Formula & Space group & Theory & Interband contribution to ε$_{2}$ at 1.5 eV \\
\hline
Cu$_{2}$Ge & Pnma & ML-DFT (r2SCAN) & 26.3 \\